Learned estimates of DFT results (not calculations).

## monoclinic MgAu$_{6}$Al$_{5}$ in No. 15
ML-r²SCAN results
shear modulus: 28.4 GPa

## KSbS2 in R-3m, N on Sb's site
ML-r2SCAN+rVV10 with HSE06 band edges results
remark: further charges may be stable
transition level above valence band (0/-1): 0.90 eV

## junction between β-Al$_{0.5}$In$_{0.25}$Ga$_{1.25}$O$_{3}$ and β-Al$_{1.25}$In$_{0.5}$Ga$_{0.25}$O$_{3}$ on β-In$_{0.25}$Ga$_{1.75}$O$_{3}$($\bar{2}$01)
an ML model of a dielectric-dependent hybrid + SOC results
remark: this method failed a lab check
electron barrier from the first layer into the second: 0.41 eV

## a-Ga$_{2}$O$_{3}$-Lu$_{2}$O$_{3}$-CaO-B$_{2}$O$_{3}$ (23 mol% CaO, 19.5 mol% Lu$_{2}$O$_{3}$ and 8 mol% B$_{2}$O$_{3}$, balance Ga$_{2}$O$_{3}$)
ML-r²SCAN results
remark: a learned potential made the glass
static dielectric constant: 11.7

## 1L MoSe$_{2}$ supported on NbC(100)
ML-r2SCAN+rVV10 results
unrelaxed work of separation: 0.67 J/m²

## ZnGa$_{2}$O$_{4}$(001)–Rh(001) interface
ML-r2SCAN+rVV10 with HSE06 band edges results
electron barrier: 1.39 eV

## triclinic C$_{12}$H$_{12}$F$_{3}$NO$_{3}$S in No. 1
ML-r2SCAN+rVV10 results
electron effective mass: 7.1 electron masses

## amorphous Sb27In22S43Te8
ML-r2SCAN+rVV10 results
remark: a learned potential made the glass
Young's modulus: 30.8 GPa